These calculated values have been blurred a little, so none is exact.

For the electron SBH shift of In for Si in plane 2 (site 2, with 2 Ge and 2 Si as neighbours) at a contact of amorphous Ni0.50(Si,Ge)0.50 on Si0.5Ge0.5, sample 1, approximate r2SCAN (VASP, relaxed) yields 0.3 eV.
The approximate HSE06 + SOC value of the CBO (Al0.625Ga0.375As0.0625Sb0.9375 relative to In0.125Al0.75Ga0.125Sb) for In0.125Al0.75Ga0.125Sb/Al0.625Ga0.375As0.0625Sb0.9375 on Al0.5625Ga0.4375Sb(001) is 0.0 eV.
For the dopant segregation energy (interface minus Ge bulk) of GaAs on Ge(110) with Al incorporated on Ge sites at the interface (areal density 1.46 × 10¹⁴ cm⁻²), approximate r2SCAN yields about -0.2 eV.
Q: What is the approximate HSE06 (+2/+3) triple donor level below the conduction band for W on Hf's site next to a vacancy of O in monoclinic HfO2 (P21/c)? A: 2.47 eV.
Note on Cmcm ZrSi2(010) on Pm-3n W(100): work of interfacial separation with approximate r2SCAN+rVV10 is 5.60 J/m².
For reference, the approximate r2SCAN energy of the highest saddle point for an impurity jump for vacancy-mediated tellurium diffusion on the silicon sublattice in silicon (Si) (q = 0, unpaired electrons: 2) (remark: If the spin changes on the way, to 0 unpaired electrons, the barrier in r2SCAN could be as low as 1.95 eV; If the spin changes on the way, to 0 unpaired electrons, the barrier in HSE06 could be as low as 1.97 eV) is 0.65 eV.
Density functional theory with approximate r2SCAN+rVV10 with HSE06 band edges puts the CBO (La2SiO5 relative to Ca2Si) for La2SiO5(10-1)/Ca2Si(001) at 1.27 eV.
The migration barrier along [1 0 0] for Cr_{i} migration in germanium dioxide (GeO2) (No. 136, rutile, q = +3, unpaired electrons: 3), according to approximate r2SCAN, is about 1.55 eV.
The approximate r2SCAN number for the impurity-vacancy binding energy (positive for attraction) of Mg migration by the vacancy mechanism in Au (Fm-3m, fcc, on Au's site, paired with a vacancy of Au) is about 0.11 eV.
For Bi in place of Ge at the interface of GaAs on Ge(001) (1.55×10¹⁴ per cm²), the energy on the substitutional site in the interior of Ge relative to the main interface site expected from approximate HSE06 is about 0.0 eV.
The approximate r2SCAN with HSE06 band edges number for the n-type SBH of the NbPt2/ZnSe(001) interface (remark: this method failed its lab check) is about 1.36 eV.
